# ML estimates for materials that may not exist

ML-r2SCAN+rVV10 with HSE06 band edges gives Ir(111)/KCl(110) a Schottky barrier to the conduction band of 3.27 eV.
ML-r2SCAN+rVV10 predicts that Sc6Pd5(015) (space group Immm, No. 71) has a work function Φ of 3.35 eV.
ML-DD-RSH-CAM gives V on Zr's site in Sr6ZrO8 (space group Fm-3m) (remark: further charges may be stable) a (0/+) CTL above the VBM of 2.73 eV.
ML-r2SCAN gives the Li impurity in HCP Co at T = 600 K an intergranular segregation free energy of -0.20 eV.
ML-r2SCAN gives Ca6Al2O(10-1) (space group P21/c, No. 14) an E_surf of 0.66 J/m^2.
ML-HSE06 + SOC gives the ZnCdSe (56.25% Zn)/GaAsP (87.5% P) interface, (001) orientation, at the in-plane lattice constant of InP (remark: this method failed a lab check) a CBO (GaAs0.125P0.875 relative to Zn0.5625Cd0.4375Se) of 0.14 eV.
ML-r2SCAN gives the Zn–Mg antisite pair in LaMg6Zn4 (space group P-6m2, No. 187) (charge: 0) a defect formation energy E_form of a closely spaced antisite pair of 0.26 eV.
ML-r2SCAN gives a LaH2 contact to diamond(110) an interface energy per unit area of 3.51 J/m^2.